Estimated by a model fitted to DFT

estimated r2SCAN+rVV10 run on P4/mcc NbTe4(100) on I-42d CuAlSe2(110) (remark: this method failed a lab check: work of separation) finished: work of separation = 0.34 J/m²
estimated r2SCAN+rVV10 run on film of TiRe(110) on mercury polonide (100) finished: work of separation = 2.73 J/m²
estimated r2SCAN+rVV10 run on Imm2 Cu2GeTe3(010) on Im-3m K(110) finished: work of separation = 1.56 J/m²
estimated r2SCAN+rVV10 run on NiAl(110) on Nb2O5(111) (B-type pentoxide structure) (remark: this method failed a lab check: a work of adhesion's change between two substrates) finished: work of separation = 1.07 J/m²
estimated r2SCAN+rVV10 run on film of CoGa3(111) on Ta2Ni(110) finished: work of separation = 4.16 J/m²
estimated r2SCAN+rVV10 run on Pm-3m HoMg(100) on F-43m ScPtSb(110) (remark: this method failed a lab check: work of separation) finished: work of separation = 2.44 J/m²
estimated r2SCAN+rVV10 run on P6/mmm FeSn(20-21) on Cmcm CrB(111) finished: work of separation = 3.04 J/m²
estimated r2SCAN+rVV10 run on Pm-3m CuAu3(100) on Pnma IrGe(011) finished: work of separation = 2.57 J/m²
estimated r2SCAN+rVV10 run on P63/mmc Mg(0001) on F-43m InSb(100) (remark: this method failed a lab check: work of separation) finished: work of separation = 0.9 J/m²
estimated r2SCAN+rVV10 run on film of platinum diselenide (0001) on copper germanium sulfide (010) (remark: this method failed a lab check: work of separation) finished: work of separation = 0.27 J/m²
estimated r2SCAN+rVV10 run on film of zirconium disilicide (021) on tantalum phosphide (001) finished: work of separation = 3.93 J/m²
estimated r2SCAN+rVV10 run on film of thulium(0001) on cesium auride (110) (remark: this method failed a lab check: work of separation) finished: work of separation = 1.35 J/m²